trigonal Ca₂La₃In₂GaPd in No. 164
functional: ML-DFT-r2SCAN
transverse sound speed: 1.9 km/s

cubic IrGe₂ in No. 225
functional: ML-DFT-r2SCAN
transverse sound speed: 1.4 km/s

trigonal Y₂ZnRh₃ in No. 164
functional: ML-DFT-r2SCAN
transverse sound speed: 2.3 km/s

trigonal AlZn₂Cr₃Ge₁₅Te₁₇ in No. 163
functional: ML-r2SCAN+rVV10
transverse sound speed: 2.2 km/s

triclinic K₆Na₃SrMg₂Sb₅ in No. 1
functional: ML-r2SCAN+rVV10
transverse sound speed: 2.0 km/s

orthorhombic Pt₃Bi₂ in No. 72
functional: ML-DFT-r2SCAN
transverse sound speed: 1.2 km/s

tetragonal In₄FeRh₃ in No. 123
functional: ML-DFT-r2SCAN
transverse sound speed: 2.3 km/s

tetragonal Mn₂Al in No. 140
functional: ML-DFT-r2SCAN
transverse sound speed: 3.5 km/s

Sc5AsS6 in P1
functional: ML-DFT-r2SCAN
transverse sound speed: 3.7 km/s

tetragonal MgRh₂Zn₂ in No. 127
functional: ML-DFT-r2SCAN
transverse sound speed: 2.7 km/s

monoclinic Dy₂Zn₇Ir₂PdAu₂ in No. 10
functional: ML-DFT-r2SCAN
transverse sound speed: 2.0 km/s

SrPd2Ga2 in P4/nmm
functional: ML-DFT-r2SCAN
transverse sound speed: 1.6 km/s

orthorhombic NiCo₃ in No. 47
functional: ML-DFT-r2SCAN
transverse sound speed: 3.3 km/s

tetragonal CrRh₅Ga₂ in No. 139
functional: ML-DFT-r2SCAN
transverse sound speed: 3.1 km/s

ZnTi3VSe8 in R3m
functional: ML-DFT-r2SCAN
transverse sound speed: 2.4 km/s

rhombohedral SrMnF₆ in No. 148
functional: ML-r2SCAN+U
transverse sound speed: 1.7 km/s

orthorhombic Y₂AuS in No. 63
functional: ML-r2SCAN+rVV10
transverse sound speed: 2.3 km/s

V2S3 in C2/m
functional: ML-r2SCAN+rVV10
transverse sound speed: 3.6 km/s

cubic AlHf₇N₈ in No. 225
functional: ML-DFT-r2SCAN
transverse sound speed: 3.5 km/s

triclinic C₁₀H₁₇N₃PbS₂ in No. 2
functional: ML-r2SCAN+rVV10
transverse sound speed: 1.7 km/s

Sr8Ca3Al29Ir14 in P42/mcm
functional: ML-DFT-r2SCAN
transverse sound speed: 2.6 km/s

orthorhombic ordered Sr₀.₄Ca₀.₆Sc₃ in No. 47
functional: ML-DFT-r2SCAN
transverse sound speed: 2.9 km/s

tetragonal Ca₃LaSn₁₂ in No. 123
functional: ML-DFT-r2SCAN
transverse sound speed: 2.0 km/s

orthorhombic BaZnPd₂Sn in No. 44
functional: ML-DFT-r2SCAN
transverse sound speed: 1.5 km/s